Cu₃Ag₃P₂S₈ [P1], H interstitial defect (Hᵢ) by an ML model of the study of a defect (r2SCAN, against HSE06's band edges) (remark: further charges may be stable) → defect formation energy E_f (EF at midgap, most favorable chemical potentials) 1.76 eV